Predictions of a model fitted to DFT.

We ran ML-r²SCAN+U on Ni2Rh3W(PO4)6 [P1] and found that its bulk modulus is 134 GPa.
We ran ML-r²SCAN+rVV10 on the (210) surface of Li2YCu6Sn6 [P-42m] and found that its work function is 4.1 eV.
When Ag_{i} diffusion in rhombohedral Ag3PO4 [R3c] (ion charge: 2, path: the easiest) is calculated with ML-r²SCAN on a learned potential's paths, the migration barrier is 0.0 eV.
We ran ML-HSE06 on K2C(NH2)4 [P-1] and found that its predicted band gap is 4.4 eV.
When Na(110)/Pt2Ge(10-10) is calculated with ML-r²SCAN+rVV10 (remark: this method failed a lab check), the work of separation is 1.9 J/m².
When the neutral point defect V_{C} in orthorhombic Lu3MnC4 [Immm] (C-rich chemical potentials) is calculated with ML-r²SCAN, the formation energy is 1.3 eV.
When YCu2 in contact with InGaAs2(001) is calculated with ML-r²SCAN, the interface energy is -1.0 J/m².
When TaB2 on Si(001), with segregated Pt is calculated with ML-r²SCAN with HSE06 band edges (remark: this method failed a lab check), the electron barrier is 0.5 eV.